# Approximate values from a learned model (not first-principles results)

Crystal, Method, Remark, Electron barrier from the first layer into the second [eV]
GaAs0.875Sb0.125/Al0.25Ga0.75As0.8125Sb0.1875 on GaAs(001), ML-HSE06 + spin-orbit coupling, this method failed a lab check, 0.25